Estimates, from a fitted model

# ML-estimated band-gap energy [electron-volts]
Cs0.8Rb3.2Bi2CdCl12: 3.18
InGa0.6Y0.4MgSe4: 2.23
Ag2 Cl4 Co1: 3.09
Au4 Ba2 Bi9 O24 V1: 2.08
Sm2SrGe4O12: 4.81
B0.37O0.63: 5.68
Ba2TaGaAs2O11: 4.19
In1 Sb1 Se1: 1.06